Rough figures, taken from calculations and perturbed at random.

What does approximate DFT (r2SCAN) give for the bulk-to-interface segregation energy ΔE_seg (Si₀.₇₅Ge₀.₂₅ bulk reference) of substitutional Al on Ge or Si sites at the Si₀.₇₅Ge₀.₂₅/Si(110) interface (0.6×10¹⁴ per cm²) (remark: the alloy is an ordered stand-in)? 0.0 eV.
Q: What is the approximate DFT (r2SCAN) rigid work of separation for crystalline V3NbN4 on amorphous ZrO2 (remark: a learned potential made the glass)? A: 2.00 J m⁻².
The approximate DFT (r2SCAN) prediction for the relative energy (In site in bulk-like In₀.₅Ga₀.₅P vs. main interface site) of Ge substituting for Al, Ga or In at the In₀.₅Al₀.₅P/In₀.₅Ga₀.₅P(001) interface (1.55×10¹⁴ per cm²) is 0.0 eV.
At the approximate r²SCAN+rVV10 with HSE06 band edges level, the conduction band discontinuity ΔEc (positive if higher in Nb₂O₅) for InGaP₂(100) (P-4m2) [zincblende (110)] covered by Nb₂O₅(001) (C2/c) is -0.04 eV.
Note that the approximate hybrid DFT (HSE06) association energy (neutral pair from neutral constituents, > 0 is attractive) for a vacancy of Ge next to interstitial Li in diamond-cubic Ge (Fd-3m) (remark: the atom fills the vacancy) is about 1.25 eV.
In approximate HSE06+SOC, the change in electron Schottky barrier height associated with Al for Si in plane 1 (site 1, with 1 Ge and 3 Si as neighbours) at a contact of amorphous Ti0.33(Si,Ge)0.67 on Si0.5Ge0.5, sample 3 is about 0.44 eV.
System: the In₀.₂₅Ga₀.₇₅N/GaN(0001) heterojunction with an interfacial Cl interstitial (2.85×10¹⁴ per cm²); functional: approximate hybrid DFT (HSE06); band offset shift (In₀.₂₅Ga₀.₇₅N − GaN): about 1.02 eV.
Estimated metastable (+6/+7) charge transition level above the VBM for a H–C defect pair (Hᵢ–C_{O}) in c-In₂O₃ (remark: C_O–H_i(+7) may not be converged) (approximate DFT (r2SCAN)): 0.51 eV.
The short answer is that the approximate hybrid DFT (HSE06) bulk-to-interface segregation energy ΔE_seg (GaAs bulk reference) for Cu as an interstitial at the interface of In0.25Ga0.75As on GaAs(001) (1.56×10¹⁴ per cm²) is about -0.13 eV.
Going by approximate hybrid DFT (HSE06), the bulk-to-interface segregation energy ΔE_seg (In₀.₅Al₀.₅As bulk reference) for Sc substituting for Al, Ga or In at the In₀.₅Al₀.₅As/In₀.₅Ga₀.₅As(001) interface (1.44×10¹⁴ per cm²) should be -0.1 eV.
For Be in place of Ge at the interface of GaAs on Ge(110) (1.46×10¹⁴ per cm²), the impurity energy at the interface relative to the Ge interior at the approximate hybrid DFT (HSE06) level of theory is -0.15 eV.
Evaluating the conduction band discontinuity ΔEc (positive if higher in arsenene) for arsenene on MgAl2Se4 with approximate r²SCAN+rVV10 with HSE06 band edges gives about -0.41 eV.
What does approximate r²SCAN+rVV10 give for the interface separation energy of P21/m Zn3Mo2O9(101) on P42/mnm TiO2(110)? about 0.84 J m⁻².
Applied to InP/In0.375Al0.125Ga0.5As on InP(001), approximate HSE06+SOC gives the valence band discontinuity ΔEv (positive if higher in InP) as about -0.4 eV.
In approximate r²SCAN+rVV10 with HSE06 band edges, the valence band discontinuity ΔEv (positive if higher in YBO₃) associated with Cmcm YBO3(100) on R-3m RbLuO2(0001) is -4.7 eV.
The approximate DFT (r2SCAN) value of the Em (3D) for Be interstitial migration in rhombohedral AlLaO₃ (R-3c, q=+2) is 0.73 eV.
Result for a crystalline Cr₃Ir/a-Al₂O₃ gate stack (remark: a learned potential made the glass), approximate DFT (r2SCAN) level, rigid work of separation: 2.14 J m⁻².
